Properties predicted by machine learning for real and hypothetical materials:

With ML-DFT (r2SCAN), we obtain for FeNb3S6 (P6322) a Debye temperature of the mean phonon frequency of 490 K. Calculations on HfSiS (P4/nmm) with ML-r2SCAN+rVV10 yield an elastic constant (C12) of 84 GPa. With ML-r2SCAN+rVV10, we obtain for LuBeGe (P-6m2) a volume of 16 Å³ per atom. With ML-DFT (r2SCAN), we obtain for Gd4BaIr (F-43m) a bulk over shear modulus of 2.0. With ML-r2SCAN+rVV10 with HSE06 band edges, we obtain for the cubic LaSb(100)/monoclinic As2S3(010) interface (remark: this method failed a lab check) a hole barrier of 2.0 eV. With ML-DFT (r2SCAN), we obtain for Hf2Nb2AsPPt2 (Cmcm) a universal anisotropy index of 0.5. With ML-DFT (r2SCAN), we obtain for ZnIn4Ni3AgPd (P1) a Young's modulus of 99 GPa. With ML-r2SCAN+U, we obtain for PdCrO2 (P21/m) a lead of parallel spins over the best other order of -19 meV per magnetic atom. With ML-DFT (r2SCAN), we obtain for BaRa3Th2O8 (P-1) a cohesive energy of 6.2 eV/atom. With ML-DFT (r2SCAN), we obtain for In4Ni2Al (Cmmm) a lowest plasmon of 13 eV. With ML-DFT (r2SCAN), we obtain for TeIr3Cu2B3 (Amm2) a states at the Fermi level of 0.24 per eV per atom. With ML-r2SCAN+rVV10, we obtain for Sr2Zn2Sn2SbAs5 (C2) (temp. 300 K) a median speed (heat carriers) of 1.8 km/s.